formula, space group, theory, optical absorption edge at 1 μm⁻¹ (direct transitions only) [eV]
C5H6AgBrN4O6, "P-1, triclinic", ML-r2SCAN+rVV10 shifted to the HSE06 gap, 3.85